Neural-network predictions for materials that may not exist

## LaBi7O16 (Pbcn)
ML-r2SCAN+U results
estimated smallest valence-to-conduction band separation at the same k-point: 1.60 eV

## LiMg6InO8 (Cmce)
ML-DFT-HSE06 results
estimated smallest valence-to-conduction band separation at the same k-point: 5.18 eV

## Si14H14Cl2N2O4 (P-1)
ML-DFT-HSE06 results
estimated smallest valence-to-conduction band separation at the same k-point: 3.35 eV

## ZnMn2O5 (Cmc2_1)
ML-DFT-HSE06 results
estimated smallest valence-to-conduction band separation at the same k-point: 2.79 eV

## Rb2WO(O2)F4 (Cc)
ML-DFT-HSE06 results
estimated smallest valence-to-conduction band separation at the same k-point: 4.92 eV

## Ge3SeS5O4 (Cc)
ML-DFT-r2SCAN results
estimated smallest valence-to-conduction band separation at the same k-point: 2.61 eV

## Na4TcAgF9 (R-3m)
ML-DFT-HSE06 results
estimated smallest valence-to-conduction band separation at the same k-point: 4.26 eV

## BaGeSe3 (C2/m)
ML-r2SCAN+rVV10 results
estimated smallest valence-to-conduction band separation at the same k-point: 1.62 eV

## SrAlGaF8 (P-3)
ML-DFT-r2SCAN results
estimated smallest valence-to-conduction band separation at the same k-point: 7.55 eV

## Hg2ZnO2 (R-3m)
ML-DFT-HSE06 results
estimated smallest valence-to-conduction band separation at the same k-point: 1.70 eV

## In2BeO4 (Pnma)
ML-DFT-HSE06 results
estimated smallest valence-to-conduction band separation at the same k-point: 3.52 eV

## Hf7Sr9O24 (P1)
ML-r2SCAN+U results
estimated smallest valence-to-conduction band separation at the same k-point: 4.06 eV

## RbNiF3 (rubidium nickel fluoride) (P6_3/mmc)
ML-r2SCAN+U results
estimated smallest valence-to-conduction band separation at the same k-point: 5.11 eV

## Be3ReH7 (P6_3/mmc)
ML-DFT-HSE06 results
estimated smallest valence-to-conduction band separation at the same k-point: 4.09 eV

## La2Y2Ti2Se3O11 (I-42d)
ML-DFT-HSE06 results
estimated smallest valence-to-conduction band separation at the same k-point: 2.51 eV

## Sr3SbN (Pm-3m)
ML-DFT-HSE06 results
estimated smallest valence-to-conduction band separation at the same k-point: 1.03 eV

## Mg2InVN4 (I-4)
ML-DFT-r2SCAN results
estimated smallest valence-to-conduction band separation at the same k-point: 2.56 eV

## La2Y4O8Se (P4/mmm)
ML-r2SCAN+rVV10 results
estimated smallest valence-to-conduction band separation at the same k-point: 3.08 eV

## Cs2KCu2F7 (I4/mmm)
ML-DFT-HSE06 results
estimated smallest valence-to-conduction band separation at the same k-point: 3.78 eV

## ZrAl5Cu3Te6Se6 (I-43m)
ML-DFT-HSE06 results
estimated smallest valence-to-conduction band separation at the same k-point: 1.31 eV

## SbCdInCl6 (P-31c)
ML-r2SCAN+rVV10 results
estimated smallest valence-to-conduction band separation at the same k-point: 2.68 eV

## Li8SnGe3O12 (Cmc21)
ML-HSEsol results
estimated smallest valence-to-conduction band separation at the same k-point: 5.34 eV

## Ag2HgSiS4 (Pc)
ML-DFT-HSE06 results
estimated smallest valence-to-conduction band separation at the same k-point: 2.06 eV

## Y2Ag2Te3Se (Cm)
ML-DFT-HSE06 results
estimated smallest valence-to-conduction band separation at the same k-point: 1.55 eV

## ZrCdO3 (Pnma)
ML-r2SCAN+U results
estimated smallest valence-to-conduction band separation at the same k-point: 3.24 eV

## K2Te3Se (Fm-3m)
ML-r2SCAN+rVV10 results
estimated smallest valence-to-conduction band separation at the same k-point: 0.68 eV

## CsNaFeI4 (P-1)
ML-DFT-HSE06 results
estimated smallest valence-to-conduction band separation at the same k-point: 3.19 eV

## CsY2AgS4 (Cmcm)
ML-DFT-HSE06 results
estimated smallest valence-to-conduction band separation at the same k-point: 2.43 eV

## Na2BeHgCl6 (Fd-3m)
ML-DFT-r2SCAN results
estimated smallest valence-to-conduction band separation at the same k-point: 2.80 eV

## Rb2IrCuBr6 (Fm-3m)
ML-r2SCAN+rVV10 results
estimated smallest valence-to-conduction band separation at the same k-point: 0.76 eV

## Li3Cu3As2S8 (P1)
ML-DFT-HSE06 results
estimated smallest valence-to-conduction band separation at the same k-point: 1.98 eV

## MgWSiN4 (Pna21)
ML-DFT-r2SCAN results
estimated smallest valence-to-conduction band separation at the same k-point: 3.18 eV